Estimates from a network trained on simulations for materials that may not exist (not calculations):

ML-r2SCAN run on Be4CdTe4 (P63/mmc), temperature: 300 finished: mean lattice thermal conductivity with one isotope of each element at 300 K by the Boltzmann equation in r2SCAN = 7.8 W/(m K)
ML-r2SCAN run on Ta3LiO8 (C2/c), at a temperature of 300 K finished: isotopically pure lattice thermal conductivity = 3.3 W/(m K)
ML-r2SCAN run on copper niobium selenide (Cu3NbSe4) (P-43m) finished: mean lattice thermal conductivity with one isotope of each element at 300 K by the Boltzmann equation in r2SCAN = 5.3 W/(m K)
ML-r2SCAN+rVV10 run on Sn2GaSbSe6 (P1) finished: mean lattice thermal conductivity with one isotope of each element at 300 K by the Boltzmann equation in r2SCAN = 0.70 W/(m K)
ML-r2SCAN run on Ti4Sn5O18 (P321), at 300 K finished: isotopically pure lattice thermal conductivity = 7.0 W/(m K)
ML-r2SCAN+rVV10 run on CoZn3MnTiScS7 (P21/m), at a temperature of 300 K finished: isotopically pure lattice thermal conductivity = 3.4 W/(m K)
ML-r2SCAN run on Hg2GeSiP4 (I-4), at a temperature of 300 K finished: isotopically pure lattice thermal conductivity = 2.51 W/(m K)
ML-r2SCAN+rVV10 run on Ra2LiAgP2 (R-3m), at 300 K finished: isotopically pure lattice thermal conductivity = 2.06 W/(m K)
ML-r2SCAN run on K3AcTl4MoO12 (P-1), at 300 K finished: isotopically pure lattice thermal conductivity = 1.38 W/(m K)
ML-r2SCAN+U run on Bi2Ti8MgCa7C14O48 (P-1), at a temperature of 300 K finished: isotopically pure lattice thermal conductivity = 2.12 W/(m K)
ML-r2SCAN+U run on PaAlLa2O7 (Imma), at a temperature of 300 K finished: isotopically pure lattice thermal conductivity = 2.72 W/(m K)
ML-r2SCAN run on Zn3Te2S (P21), at 300 K finished: isotopically pure lattice thermal conductivity = 9.3 W/(m K)
ML-r2SCAN run on lanthanum vanadate (LaVO4) (Cmcm) finished: mean lattice thermal conductivity with one isotope of each element at 300 K by the Boltzmann equation in r2SCAN = 3.7 W/(m K)
ML-r2SCAN run on AlInZnO4 (Cmcm), at a temperature of 300 K finished: isotopically pure lattice thermal conductivity = 17.3 W/(m K)
ML-r2SCAN run on RaSrCrIn2Si3O14 (C2/m), at 300 K finished: isotopically pure lattice thermal conductivity = 1.99 W/(m K)
ML-r2SCAN+U run on MnNbO(PO4) (P63mc), at 300 K finished: isotopically pure lattice thermal conductivity = 3.3 W/(m K)
ML-r2SCAN+rVV10 run on Ga2W2AsP5 (P3m1), temperature: 300 finished: mean lattice thermal conductivity with one isotope of each element at 300 K by the Boltzmann equation in r2SCAN = 49 W/(m K)
ML-r2SCAN run on Hf4Sb4Pt2N2O13 (Cc), temperature: 300 finished: mean lattice thermal conductivity with one isotope of each element at 300 K by the Boltzmann equation in r2SCAN = 3.06 W/(m K)
ML-r2SCAN+rVV10 run on ZnCaBaSbAs (Cmc21), at a temperature of 300 K finished: isotopically pure lattice thermal conductivity = 1.85 W/(m K)
ML-r2SCAN+rVV10 run on Ba2OSe (Pmn21), at a temperature of 300 K finished: isotopically pure lattice thermal conductivity = 1.74 W/(m K)
ML-r2SCAN run on InBe2LiO4 (Pmn21), temperature: 300 finished: mean lattice thermal conductivity with one isotope of each element at 300 K by the Boltzmann equation in r2SCAN = 13.1 W/(m K)
ML-r2SCAN run on KAgC2 (P4/mmm), at 300 K finished: isotopically pure lattice thermal conductivity = 5.2 W/(m K)
ML-r2SCAN+rVV10 run on platinum diselenide (PtSe2) (P63mc), at a temperature of 300 K finished: isotopically pure lattice thermal conductivity = 43 W/(m K)
ML-r2SCAN run on ZnCu2SiTe2S2 (C2) finished: mean lattice thermal conductivity with one isotope of each element at 300 K by the Boltzmann equation in r2SCAN = 5.8 W/(m K)